Machine-learning estimates for known or invented materials (not calculations)

| formula | space group | method | vib. free energy (1000 K) [meV per atom] |
|---|---|---|---|
| LiNbO3 | C2/c | ML-r2SCAN meta-GGA | -203 |
| Mg2TaWO6 | R3 | ML-r²SCAN+U | -197 |